{"compound": "Au1 Ta2 Zn4", "space_group": "No. 65", "system": "(100) facet", "method": "ML-r2SCAN", "work function Φ [eV]": 4.47}
{"compound": "Ca1 Cd1 F4", "space_group": "No. 141", "method": "ML-r2SCAN", "heat of formation [eV atom⁻¹]": -3.36}
{"compound": "C3 In2 N6", "space_group": "No. 167", "method": "ML-r2SCAN", "static ε_r": 9.1}
{"compound": "amorphous SiO2/HfO2 with an oxide layer of 50% Na and 50% Y, at 10.9×10¹⁴ cations/cm²", "method": "ML-r2SCAN", "remark": "a learned potential made the glass; this method failed a lab check; the HfO2 is largely crystalline", "threshold-voltage change (ΔV_TH) [V]": -1.096}
{"compound": "La7 Rh2 Si3", "space_group": "No. 12", "method": "ML-r2SCAN", "plasma frequency [eV]": 1.74}
{"compound": "amorphous 65.8Al₂O₃·29.1HfO₂·5.1Nb₂O₅", "method": "ML-r2SCAN with HSE06's shift", "remark": "a learned potential made the glass; this method failed a lab check", "estimated optical gap E_opt from Tauc extrapolation [eV]": 4.63}
{"compound": "Na₀.₅Ag₀.₅NbO₃/BaTiO₃ heterostructure grown on NdGaO₃(001)", "method": "an ML model of a dielectric-dependent hybrid + SOC", "remark": "this method failed a lab check", "barrier height for holes going from the first layer to the second layer [eV]": 0.49}
{"compound": "Ag1 Ba1 Zn3", "space_group": "No. 42", "system": "(201) facet", "method": "an ML model of the study of adsorption in HSE06+D4 (starting from r2SCAN's structures)", "energy of adsorption of hydrogen from D4-corrected HSE06 [eV]": -0.29}
{"compound": "Cr", "space_group": "Im-3m", "system": "dilute O solute", "method": "ML-r2SCAN", "heat of solution with respect to the pure elemental solute [eV]": -0.48}
{"compound": "amorphous SiO₂/HfO₂ with a mixed-oxide dipole layer (75% Be, 25% Nb)", "method": "ML-r2SCAN", "remark": "a learned potential made the glass; this method failed a lab check; the HfO2 is largely crystalline", "threshold-voltage change (ΔV_TH) [V]": 0.086}
{"compound": "Mn3 Ta1", "space_group": "No. 71", "method": "ML-r2SCAN", "plasma frequency [eV]": 2.34}
{"compound": "Fm-3m K2SnCl6(111) on R-3m Bi2GeTe4(0001)", "method": "ML-r2SCAN+rVV10", "remark": "this method failed a lab check", "ideal work of separation [J m-2]": 0.22}
{"compound": "KMgH₃(110) (Pm3̄m) on a GeTe(100) (Fm3̄m) substrate", "method": "ML-r2SCAN+rVV10 with HSE06 band edges", "barrier height for holes going from the film to the substrate [eV]": -2.83}
{"compound": "Mo2 O8 Zr1", "space_group": "No. 88", "method": "ML-r2SCAN+rVV10", "remark": "without LO-TO splitting", "ω_max(Γ) [cm⁻¹]": 969}
{"compound": "Bi2 Nb1 Rh2 Sc1", "space_group": "No. 31", "system": "Rh vacancy (VRh), at the allowed chemical potentials that minimize its formation energy", "method": "ML-r2SCAN with HSE06 band edges", "remark": "further charges may be stable", "formation energy ΔE_f with the Fermi level at the center of the bandgap [eV]": 1.13}
{"compound": "Ca3 N8 O6 V6", "space_group": "No. 147", "system": "Vac_Ca migration, ion charge: 2, path: the easiest", "method": "ML-r2SCAN on a learned potential's paths", "diffusion energy barrier [eV]": 1.44}